1. IrAg on amorphous HfO2: ML-r2SCAN (remark: a learned potential made the glass) unrelaxed work of separation 0.73 J/m²
2. crystalline Zr3Hf on amorphous Al2O3 with 7 O/nm² between them: ML-r2SCAN (remark: a learned potential made the glass) unrelaxed work of separation 2.36 J/m²
3. largely disordered BeTa on amorphous Al2O3 with 2 O/nm² between them: ML-r2SCAN (remark: a learned potential made the glass) unrelaxed work of separation 3.16 J/m²
4. Os/amorphous ZrO<sub>2</sub> interface, with 2 interfacial O atoms per nm²: ML-r2SCAN (remark: a learned potential made the glass) unrelaxed work of separation 2.22 J/m²
5. crystalline PdC on amorphous SiO2: ML-r2SCAN (remark: a learned potential made the glass) unrelaxed work of separation 0.61 J/m²
6. Ti<sub>3</sub>Ba/amorphous SiO<sub>2</sub> interface: ML-r2SCAN (remark: a learned potential made the glass) unrelaxed work of separation 2.38 J/m²
7. Be<sub>3</sub>Sb/amorphous Al<sub>2</sub>O<sub>3</sub> interface, with 4.5 interfacial O atoms per nm²: ML-r2SCAN (remark: a learned potential made the glass) unrelaxed work of separation 2.84 J/m²
8. Pt3Y on amorphous ZrO2: ML-r2SCAN (remark: a learned potential made the glass) unrelaxed work of separation 2.55 J/m²
9. Fe<sub>3</sub>Cr/amorphous ZrO<sub>2</sub> interface, with 7 interfacial O atoms per nm²: ML-r2SCAN (remark: a learned potential made the glass) unrelaxed work of separation 2.67 J/m²
10. crystalline CuZn/amorphous ZrO<sub>2</sub> interface: ML-r2SCAN (remark: a learned potential made the glass) unrelaxed work of separation 0.85 J/m²
11. crystalline AlOs on amorphous HfO2 with 7 O/nm² between them: ML-r2SCAN (remark: a learned potential made the glass) unrelaxed work of separation 3.04 J/m²
12. crystalline TiPtN<sub>2</sub>/amorphous Al<sub>2</sub>O<sub>3</sub> interface: ML-r2SCAN (remark: a learned potential made the glass) unrelaxed work of separation 1.63 J/m²
13. crystalline AuMo on amorphous Al2O3: ML-r2SCAN (remark: a learned potential made the glass) unrelaxed work of separation 1.52 J/m²
14. crystalline Ti<sub>3</sub>WN<sub>4</sub>/amorphous HfO<sub>2</sub> interface: ML-r2SCAN (remark: a learned potential made the glass) unrelaxed work of separation 2.03 J/m²
15. crystalline LuTiN2 on amorphous HfSiO4 with 7 O/nm² between them: ML-r2SCAN (remark: a learned potential made the glass) unrelaxed work of separation 2.79 J/m²
16. largely disordered AlPt/amorphous Al<sub>2</sub>O<sub>3</sub> interface, with 4.5 interfacial O atoms per nm²: ML-r2SCAN (remark: a learned potential made the glass) unrelaxed work of separation 3.23 J/m²
17. Cr<sub>3</sub>Rh/amorphous Al<sub>2</sub>O<sub>3</sub> interface: ML-r2SCAN (remark: a learned potential made the glass) unrelaxed work of separation 2.14 J/m²
18. crystalline Pd/amorphous Al<sub>2</sub>O<sub>3</sub> interface: ML-r2SCAN (remark: a learned potential made the glass) unrelaxed work of separation 0.98 J/m²
19. crystalline Mo<sub>3</sub>AlC<sub>4</sub>/amorphous ZrO<sub>2</sub> interface: ML-r2SCAN (remark: a learned potential made the glass) unrelaxed work of separation 2.30 J/m²
20. crystalline W<sub>3</sub>AlN<sub>4</sub>/amorphous HfO<sub>2</sub> interface, with 4.5 interfacial O atoms per nm²: ML-r2SCAN (remark: a learned potential made the glass) unrelaxed work of separation 4.77 J/m²
21. crystalline NbZrN<sub>2</sub>/amorphous ZrO<sub>2</sub> interface: ML-r2SCAN (remark: a learned potential made the glass) unrelaxed work of separation 2.41 J/m²
22. Pb<sub>3</sub>Nb/amorphous HfO<sub>2</sub> interface: ML-r2SCAN (remark: a learned potential made the glass) unrelaxed work of separation 0.30 J/m²
23. Au<sub>3</sub>Ti/amorphous HfO<sub>2</sub> interface: ML-r2SCAN (remark: a learned potential made the glass) unrelaxed work of separation 2.16 J/m²
24. crystalline Mo<sub>3</sub>NbC<sub>4</sub>/amorphous ZrO<sub>2</sub> interface, with 7 interfacial O atoms per nm²: ML-r2SCAN (remark: a learned potential made the glass) unrelaxed work of separation 2.81 J/m²
25. GaZn on amorphous HfO2 with 2 O/nm² between them: ML-r2SCAN (remark: a learned potential made the glass) unrelaxed work of separation 1.99 J/m²
26. crystalline WYC<sub>2</sub>/amorphous HfO<sub>2</sub> interface, with 2 interfacial O atoms per nm²: ML-r2SCAN (remark: a learned potential made the glass) unrelaxed work of separation 3.43 J/m²
27. Sc/amorphous Al<sub>2</sub>O<sub>3</sub> interface: ML-r2SCAN (remark: a learned potential made the glass) unrelaxed work of separation 4.60 J/m²
28. BeNb on amorphous ZrO2: ML-r2SCAN (remark: a learned potential made the glass) unrelaxed work of separation 3.36 J/m²
29. largely disordered Pb/amorphous SiO<sub>2</sub> interface: ML-r2SCAN (remark: a learned potential made the glass) unrelaxed work of separation 0.10 J/m²
30. Sn3Ru on amorphous HfO2: ML-r2SCAN (remark: a learned potential made the glass) unrelaxed work of separation 0.37 J/m²
31. IrTl on amorphous Al2O3: ML-r2SCAN (remark: a learned potential made the glass) unrelaxed work of separation 0.33 J/m²
32. Mg<sub>3</sub>Fe/amorphous HfO<sub>2</sub> interface: ML-r2SCAN (remark: a learned potential made the glass) unrelaxed work of separation 1.80 J/m²